Approximate values from a learned model for real and hypothetical materials (not simulated directly)

Calculations on Gd2Ce2O7 [Fd-3m] with ML-r²SCAN yield a bulk modulus of elasticity of 159 GPa.
Calculations on NaLiWO4 [Cc] with ML-r²SCAN yield a maximum squared thickness-shear coupling factor of 12 %.
With ML-HSEsol, we obtain for Mg31CTe24O8 [Cmm2] a net spin moment of 0.00 μB per atom.
With ML-r²SCAN, we obtain for NaGaTe2 [P-3m1] a calculated density of 4.7 g/cc.